Machine-learning estimates, not calculations

hexagonal Dy(101̄1)/cubic LaH₂(111) junction / ML-predicted r2SCAN+rVV10 / ideal work of separation (W_sep): 1.57 J/m²
Pnma Pt3Ge2(100) on Pm-3n Mo3Si(110) / ML-predicted r2SCAN+rVV10 / ideal work of separation (W_sep): 4.17 J/m²
hexagonal NaO(0001)/orthorhombic TlF(001) junction / ML-predicted r2SCAN+rVV10 / ideal work of separation (W_sep): 0.59 J/m²
Fm-3m ScB12(110) on Fm-3m CoSi2(110) / ML-predicted r2SCAN+rVV10 / ideal work of separation (W_sep): 4.02 J/m²
Fm-3m Pt(110) on R-3m RbLuSe2(10-11) / ML-predicted r2SCAN+rVV10 (remark: this method failed a lab check: work of separation) / ideal work of separation (W_sep): 1.33 J/m²
I4/mmm Hf3Te2(001) on Pnma Ca2Si(001) / ML-predicted r2SCAN+rVV10 (remark: this method failed a lab check: work of separation) / ideal work of separation (W_sep): 0.71 J/m²
bcc Nb(110)/hexagonal LaZn₅(101̄0) junction / ML-predicted r2SCAN+rVV10 / ideal work of separation (W_sep): 3.06 J/m²
cubic Pd₁₆S₇(110)/MAX-phase Ti₂AlN(0001) junction / ML-predicted r2SCAN+rVV10 / ideal work of separation (W_sep): 4.72 J/m²